Predictions of a model fitted to DFT

Calculations on a tetragonal Y2BiO2(101) contact on tetragonal PrSF(001) with ML-r2SCAN+rVV10 with HSE06 band edges (remark: this method failed a lab check; 4f levels left out) yield a p-type SBH of 2.5 eV.
Calculations on Fm-3m Ir2P(100) on C2/m Sc2Si2O7(110) with ML-r2SCAN+rVV10 with HSE06 band edges (remark: this method failed a lab check) yield a p-type SBH of 4.4 eV.
Calculations on a cubic LaB6(111) contact on rhombohedral Sr2NBr(0001) with ML-r2SCAN+rVV10 with HSE06 band edges (remark: this method failed a lab check) yield a p-type SBH of 2.0 eV.
Calculations on a cubic YIr2(111) contact on rhombohedral KErS2(0001) with ML-r2SCAN+rVV10 with HSE06 band edges (remark: this method failed a lab check; 4f levels left out) yield a p-type SBH of 2.5 eV.
With ML-r2SCAN+rVV10 with HSE06 band edges, we obtain for a trigonal Ag2F(10-10) contact on rhombohedral GeTe(11-20) (remark: this method failed a lab check) a p-type SBH of 0.0 eV.
With ML-r2SCAN+rVV10 with HSE06 band edges, we obtain for a hexagonal TaGe2(0001) contact on cubic GaAs(110) (remark: this method failed a lab check) a p-type SBH of 0.6 eV.
With ML-r2SCAN+rVV10 with HSE06 band edges, we obtain for a cubic Cu3Au(100) contact on monoclinic Al2O3(100) (remark: this method failed a lab check) a p-type SBH of 4.5 eV.
Calculations on a hexagonal Re(10-11) contact on cubic BP(111)B, lattice match 2 with ML-r2SCAN+rVV10 with HSE06 band edges (remark: this method failed a lab check) yield a p-type SBH of 0.9 eV.
With ML-r2SCAN+rVV10 with HSE06 band edges, we obtain for R-3m Y2C(10-14) on P42/mnm GeO2(100) (remark: this method failed a lab check) a p-type SBH of 3.9 eV.
With ML-r2SCAN+rVV10 with HSE06 band edges, we obtain for a cubic PrMg(110) contact on rhombohedral GeTe(11-20) (remark: this method failed a lab check; 4f levels left out) a p-type SBH of 0.3 eV.
With ML-r2SCAN+rVV10 with HSE06 band edges, we obtain for a cubic PtIn2(110) contact on cubic AlAs(110), lattice match 2 (remark: this method failed a lab check) a p-type SBH of 1.1 eV.
Calculations on a cubic YB6(111) contact on rhombohedral Ba3As2O8(0001) with ML-r2SCAN+rVV10 with HSE06 band edges (remark: this method failed a lab check) yield a p-type SBH of 4.3 eV.
Calculations on a tetragonal V3B2(100) contact on cubic CaS(100) with ML-r2SCAN+rVV10 with HSE06 band edges (remark: this method failed a lab check) yield a p-type SBH of 2.9 eV.
With ML-r2SCAN+rVV10 with HSE06 band edges, we obtain for a hexagonal AuSn(10-10) contact on trigonal Te(10-10) (remark: this method failed a lab check) a p-type SBH of 0.1 eV.
With ML-r2SCAN+rVV10 with HSE06 band edges, we obtain for a hexagonal TaSi2(10-10) contact on orthorhombic BeAl2O4(100), lattice match 3 (remark: this method failed a lab check) a p-type SBH of 4.2 eV.
Calculations on a cubic PrMg(100) contact on InSe(0001) [P6_3/mmc] with ML-r2SCAN+rVV10 with HSE06 band edges (remark: this method failed a lab check; 4f levels left out) yield a p-type SBH of 0.4 eV.
With ML-r2SCAN+rVV10 with HSE06 band edges, we obtain for P21/m Nb2Se3(10-1) on P42/mnm ZnSb2O6(100) (remark: this method failed a lab check) a p-type SBH of 3.1 eV.
Calculations on a cubic TiW(110) [bcc (110)] contact on SiC(110) [F-43m] with ML-r2SCAN+rVV10 with HSE06 band edges (remark: this method failed a lab check) yield a p-type SBH of 1.8 eV.
Calculations on a monoclinic Ni3Sn4(001) contact on triclinic HfZrO4(001) [baddeleyite (001)] with ML-r2SCAN+rVV10 with HSE06 band edges (remark: this method failed a lab check) yield a p-type SBH of 4.1 eV.
Calculations on a hexagonal BaAg5(11-21) contact on cubic ZnSe2(100) with ML-r2SCAN+rVV10 with HSE06 band edges (remark: this method failed a lab check) yield a p-type SBH of 0.7 eV.
Calculations on Pm-3m Pd3Sn(110) on P63/mmc K3P(10-10) with ML-r2SCAN+rVV10 with HSE06 band edges (remark: this method failed a lab check) yield a p-type SBH of 0.8 eV.
With ML-r2SCAN+rVV10 with HSE06 band edges, we obtain for P63/mmc Pr(0001) on I41/amd Mg2NF(001) (remark: this method failed a lab check; 4f levels left out) a p-type SBH of 2.9 eV.
With ML-r2SCAN+rVV10 with HSE06 band edges, we obtain for a cubic K(111) contact on cubic BP(110) (remark: this method failed a lab check) a p-type SBH of 1.0 eV.
With ML-r2SCAN+rVV10 with HSE06 band edges, we obtain for an orthorhombic W2C(010) contact on hexagonal AlN(11-20) (remark: this method failed a lab check) a p-type SBH of 3.2 eV.